Machine-learning estimates, not calculations

formula, symmetry, case, functional, result
3C-silicon carbide, No. 216, Cr_i–H_i center, estimated hybrid DFT (HSE06), "binding energy ((Cr_i–H_i)^• from Cr_i^× + H_i^•, energy cost of separating the pair) 1.77 eV"
α-alumina, -, Br_O–Va_O center, surrogate hybrid DFT (HSE06), "binding energy ((Br_O–Va_O)^× from Br_O^× + Va_O^×, energy cost of separating the pair) 1.82 eV"